Approximate values from a learned model for real and hypothetical materials.

ML-r²SCAN+rVV10 run on Na3VOS3 (R3m, #160) finished: me* along c = 8 mₑ
ML-DFT (r2SCAN) run on CaMgSi (P4/nmm, #129) finished: me* along c = 1.0 mₑ